# Learned estimates of DFT results for real and hypothetical materials (not simulated directly)

crystal & space group & case & method & remark & result \\
\hline
scandium tantalate (ScTaO4) & P21/c, no. 14 & - & ML-HSE06 & - & clamped-ion dielectric permittivity ε(∞) 4.55 \\
SrZn2O3 & Immm & at 300 K & ML-r2SCAN & - & κL (isotopically pure) 4.5 W m-1 K-1 \\
CrSbS4 & C2/m, no. 12 & T = 300 K & ML-r2SCAN+rVV10 & - & κL (isotopically pure) 19.6 W m-1 K-1 \\
Ba3Ga4Mo3O18 & P21, no. 4 & - & ML-r2SCANh & - & E_f -2.44 eV atom⁻¹ \\
melt-quenched amorphous In-Pb-Sb (16 at.% Pb and 14 at.% Sb, balance In) & - & - & ML-r2SCAN with HSE06's shift & a learned potential made the glass; this method failed a lab check & estimated Tauc-plot optical bandgap 0.77 eV \\
Gd3ZnAlS7 & P63, no. 173 & - & ML-r2SCAN and HSE06 & - & static k value 15.5 \\
ScMg2Ge & P4/mmm, no. 123 & - & ML-r2SCAN & - & estimated VBM–CBM gap 0.00 eV \\
YW2Si2 & I4/mmm, no. 139 & - & ML-r2SCAN & - & estimated VBM–CBM gap 0.00 eV \\
crystalline Zr3HfN4 on amorphous Al2O3 & - & - & ML-r2SCAN & a learned potential made the glass & unrelaxed work of separation 1.28 J m-2 \\
Ca7Zn16AsSb16 & C2/m & (11-1) surface & ML-r2SCAN & - & γ_surf 0.43 J m-2 \\
Al0.1875Ga0.8125As0.25P0.75/In0.3125Al0.6875As0.375Sb0.625 heterojunction, coherently strained to (001)-oriented GaAs & - & - & ML-HSE06+SOC & this method failed a lab check & conduction-band edge of In0.3125Al0.6875As0.375Sb0.625 above that of Al0.1875Ga0.8125As0.25P0.75 -0.06 eV \\
barium dititanate (BaTi2O5) & P2, no. 3 & temperature: 300 & ML-r2SCAN & - & isotopically pure average lattice thermal conductivity at 300 K (r2SCAN, BTE) 2.70 W m-1 K-1 \\
Zr2CoSi2 & C2/m, no. 12 & - & ML-r2SCAN & - & shear modulus G 105 GPa \\
K6Ba3Ce2ThS12(110) surface & Cmm2, no. 35 & from the bulk band edges & ML-r2SCAN+rVV10 & - & ionization energy 4.51 eV \\
tin(100)/sodium sulfide (110) & - & - & ML-r2SCAN+rVV10 & this method failed a lab check & interface separation energy 0.51 J m-2 \\
I-42d CaGeN2(100) on Fm-3m Cu(111), fit 3 & - & - & ML-r2SCAN+rVV10 & this method failed a lab check & interface separation energy 2.27 J m-2 \\
ZrIr3 on ZnSe(001) & - & - & ML-r2SCAN & - & interfacial energy per unit area (γ_int) 0.66 J m-2 \\
C49-TiSi2/gallium nitride (10-10) contact & - & - & ML-r2SCAN with HSE06 band edges & this method failed a lab check & electron barrier height 0.60 eV \\
Ba2Al2Sn4Pb3O16 & P63mc, no. 186 & - & ML-r2SCANh & without LO-TO splitting & highest optical phonon frequency at Γ 840 cm-1 \\
Hf2Ge(21-30) surface & P-62m, no. 189 & - & ML-PBEsol & - & γ_surf 2.26 J m-2 \\
Hf3Se4O2 & Aem2, no. 39 & - & ML-PBEsol & - & shear modulus G 32.7 GPa \\
tantalum(100)/disilicon dinitride oxide (100) & - & - & ML-r2SCAN+rVV10 & this method failed a lab check & interface separation energy 3.57 J m-2 \\
P42/mnm IrO2(100) on F-43m AlP(110) & - & - & ML-r2SCAN+rVV10 with HSE06 band edges & this method failed a lab check & electron barrier height 1.23 eV \\
Rb3GdZrGeO7 & P-1 & - & ML-HSE06 & - & estimated VBM–CBM gap 5.09 eV \\
glassy Te-Si-Sb (27 at.% Si and 7 at.% Sb, balance Te) & - & - & ML-HSE06 & a learned potential made the glass & estimated bandgap energy with band tails omitted 1.70 eV \\
Pnma CaSnO3(010) on R-3 Ba2BiSbO6(10-14) & - & - & ML-r2SCAN+rVV10 with HSE06 band edges & - & valence-band edge of CaSnO3 above that of Ba2BiSbO6 -1.98 eV \\
La18Mg2Al4Sn3Pt3 & Imm2 & - & ML-r2SCAN & - & shear modulus G 20.7 GPa \\
Bi2Ga4O9 & I212121, no. 24 & Cu_Ga center & ML-DD-RSH-CAM & further charges may be stable & trap level Et − Ev (0/1−) 2.04 eV \\
Na2AgCrCl6 & R3, no. 146 & - & ML-r2SCAN+rVV10 & - & mh 4.3 m0 \\
Y3VO6 & C2/c, no. 15 & - & ML-r2SCAN+U & - & shear modulus G 66 GPa \\
LuCu3O6 & C2/m, no. 12 & - & ML-r2SCAN & - & CBM effective mass 1.59 m0 \\
Td-WTe2/tin disulfide monolayer junction & - & - & ML-r2SCAN+rVV10 with HSE06 band edges & this method failed a lab check & electron barrier height 0.26 eV \\